Estimates, from a fitted model

For each compound: ML-estimated fundamental gap [eV]; ML-estimated formation enthalpy per atom [eV/atom]
Cs2Zr2Cu2Ag4O9 | 1.99 -1.63
Tl5.94Cs0.06SeI4 | 1.92 -0.58
C2/c RbSi2P3 | 1.65 -0.49
InAgW1.7Te0.3O8 | 3.09 -1.79
AgAl0.57Ga0.43Te2 | 1.74 -0.38
KSmAs2S6 | 2.19 -0.96
K3Ce0.01Ho0.99P2O8 | 7.52 -2.95
CsPbI2.1Br0.9 | 1.96 -1.17